Estimates for ideal, clean interfaces

R-3m HgIn(10-14)/Fm-3m CaSe(100) stack | ML-predicted r2SCAN+rVV10 (remark: this method failed a lab check: work of separation) | separation work 0.53 J/m²
Pm-3m ScPt(110) on Pm-3n V3Ge(100) | ML-predicted r2SCAN+rVV10 | separation work 3.33 J/m²
Fddd RuAl2(001)/R-3m BaSiF6(11-20) stack | ML-predicted r2SCAN+rVV10 | separation work 0.46 J/m²
F-43m ScPtSb(110)/Fm-3m Li3Sb(110) stack | ML-predicted r2SCAN+rVV10 | separation work 1.77 J/m²
C2/m TaAs2(10-1)/R-3m CdCl2(0001) stack | ML-predicted r2SCAN+rVV10 (remark: this method failed a lab check: work of separation) | separation work 0.2 J/m²
Fm-3m PaN(100)/Fd-3m Gd2Ti2O7(110) stack | ML-predicted r2SCAN+rVV10 (remark: this method failed a lab check: work of separation) | separation work 2.07 J/m²
Cmc21 BaMgF4(010) on Pnma Sr3SiO(001) | ML-predicted r2SCAN+rVV10 | separation work 0.65 J/m²
Ca(111)–NaF(001) interface | ML-predicted r2SCAN+rVV10 (remark: this method failed a lab check: a work of adhesion's change between two substrates) | ideal work of separation (W_sep) 0.36 J/m²
I4_1/a CaMoO4(001)/R-3c Ga2O3(01-12) stack | ML-predicted r2SCAN+rVV10 | separation work 1.63 J/m²
Fm-3m Al(111)/R-3m Sr3P2O8(01-12) stack | ML-predicted r2SCAN+rVV10 (remark: this method failed a lab check: work of separation) | separation work 0.76 J/m²
P6_3/mmc MnSb(10-10)/P6_3mc BeO(11-20) stack | ML-predicted r2SCAN+rVV10 (remark: this method failed a lab check: work of separation) | separation work 0.22 J/m²
Fd-3m Si(111)/Cmc2_1 Al4CO4(110) stack | ML-predicted r2SCAN+rVV10 | separation work 1.26 J/m²
Pbcn W2C(101)/P-3m1 Ge2Sb2Te5(0001) stack | ML-predicted r2SCAN+rVV10 (remark: this method failed a lab check: work of separation) | separation work 2.27 J/m²
F-43m ZnSe(100) on P4/mbm KAlF4(001) | ML-predicted r2SCAN+rVV10 | separation work 0.2 J/m²
Fm-3m Ca(110)/Fm-3m CeO2(111) stack | ML-predicted r2SCAN+rVV10 (remark: this method failed a lab check: work of separation) | separation work 1.89 J/m²
Fm-3m HfB12(111)/P2_1/c La2Si2O7(001) stack | ML-predicted r2SCAN+rVV10 (remark: this method failed a lab check: work of separation) | separation work 1.33 J/m²
P4/mmm MnIr(112)/Fm-3m SnTe(110) stack | ML-predicted r2SCAN+rVV10 (remark: this method failed a lab check: work of separation) | separation work 2.18 J/m²
Sb(0001) on Nb-ended Nb2AlC(0001) (211 MAX structure) | ML-predicted r2SCAN+rVV10 (remark: this method has passed no lab check, and failed one on pairs that react) | ideal work of separation (W_sep) 2.22 J/m²
Pnma CoB(001)/Fm-3m NaBr(100) stack | ML-predicted r2SCAN+rVV10 (remark: this method failed a lab check: work of separation) | separation work 0.54 J/m²
Pnma TiSi(210)/Pm-3n Cr3Si(100) stack | ML-predicted r2SCAN+rVV10 | separation work 3.6 J/m²
Fm-3m NiSi2(110)/P6/mmm CoSn(20-21) stack | ML-predicted r2SCAN+rVV10 | separation work 2.23 J/m²
Fdd2 PdF4(110)/R-3m AgScO2(0001) stack | ML-predicted r2SCAN+rVV10 | separation work 1.67 J/m²
P6/mmm ThIr5(0001)/Fd-3m LaRh2(111) stack | ML-predicted r2SCAN+rVV10 | separation work 4.31 J/m²
Pbcn Mo2C(101)/P-3m1 TiSe2(0001) stack | ML-predicted r2SCAN+rVV10 | separation work 2.02 J/m²
Fddd TiSi2(010)/P4/mmm TaRu(111) stack | ML-predicted r2SCAN+rVV10 | separation work 4.29 J/m²
C2/m CoGe(100) on Fm-3m TiC(100) | ML-predicted r2SCAN+rVV10 | separation work 2.48 J/m²
Pb(111)–Sb2O3(100) interface | ML-predicted r2SCAN+rVV10 (remark: this method failed a lab check: a work of adhesion's change between two substrates) | ideal work of separation (W_sep) 0.21 J/m²
P6_3/mmc Pm(0001)/Pm-3n V3Si(111) stack | ML-predicted r2SCAN+rVV10 | separation work 3.42 J/m²
P4_2/mnm RuO2(110)/P-3m1 Ni2In3(01-11) stack | ML-predicted r2SCAN+rVV10 | separation work 1.88 J/m²
I4/mmm MoSi2(001)/Pnma IrSi(101) stack | ML-predicted r2SCAN+rVV10 | separation work 3.3 J/m²
Pnma ScAlO3(100) on Pnma SrGd2O4(001) | ML-predicted r2SCAN+rVV10 | separation work 1.77 J/m²
P6_3/mmc V2AlC(0001)/P3_121 AlPO4(0001) stack | ML-predicted r2SCAN+rVV10 (remark: this method failed a lab check: work of separation) | separation work 2.35 J/m²